Learned estimates of DFT results (not first-principles results)

F-doped hcp-Co at 850 K
functional: ML-r2SCAN
ΔG_seg at grain boundaries: -1.1 eV

W(O) alloy at 650 K
functional: ML-r2SCAN
ΔG_seg at grain boundaries: -3.2 eV

F in Cu at 850 K
functional: ML-r2SCAN
ΔG_seg at grain boundaries: -0.9 eV

Ni(Ca) alloy at 850 K
functional: ML-r2SCAN
ΔG_seg at grain boundaries: -1.6 eV

Rh(C) alloy at 700 K
functional: ML-r2SCAN
ΔG_seg at grain boundaries: -0.7 eV

Rh(Sn) alloy at 550 K
functional: ML-r2SCAN
ΔG_seg at grain boundaries: -0.5 eV

Mo in Al at 400 K
functional: ML-r2SCAN
ΔG_seg at grain boundaries: -0.4 eV

Cu(Ge) alloy at 550 K
functional: ML-r2SCAN
ΔG_seg at grain boundaries: -0.4 eV

Al(Hf) alloy at 800 K
functional: ML-r2SCAN
ΔG_seg at grain boundaries: -0.3 eV

Cu(Li) alloy at 750 K
functional: ML-r2SCAN
ΔG_seg at grain boundaries: -0.2 eV

Al(V) alloy at 700 K
functional: ML-r2SCAN
ΔG_seg at grain boundaries: -0.2 eV

Rh(V) alloy at 900 K
functional: ML-r2SCAN
ΔG_seg at grain boundaries: -0.1 eV

Al(Re) alloy at 850 K
functional: ML-r2SCAN
ΔG_seg at grain boundaries: -0.3 eV

Ag(Tc) alloy at 700 K
functional: ML-r2SCAN
ΔG_seg at grain boundaries: 0.0 eV

Ru(K) alloy at 600 K
functional: ML-r2SCAN
ΔG_seg at grain boundaries: -1.7 eV

Tl in Ag at 400 K
functional: ML-r2SCAN
ΔG_seg at grain boundaries: -0.3 eV

Hg in Cu at 600 K
functional: ML-r2SCAN
ΔG_seg at grain boundaries: -0.5 eV

Zr-doped hcp-Co at 550 K
functional: ML-r2SCAN
ΔG_seg at grain boundaries: -0.9 eV

Rh(V) alloy at 600 K
functional: ML-r2SCAN
ΔG_seg at grain boundaries: -0.1 eV

W(Hf) alloy at 700 K
functional: ML-r2SCAN
ΔG_seg at grain boundaries: -0.6 eV

Mo(C) alloy at 850 K
functional: ML-r2SCAN
ΔG_seg at grain boundaries: -2.2 eV

Ag(I) alloy at 600 K
functional: ML-r2SCAN
ΔG_seg at grain boundaries: -0.6 eV

Ni(Bi) alloy at 650 K
functional: ML-r2SCAN
ΔG_seg at grain boundaries: -1.1 eV

Pt(W) alloy at 500 K
functional: ML-r2SCAN
ΔG_seg at grain boundaries: 0.0 eV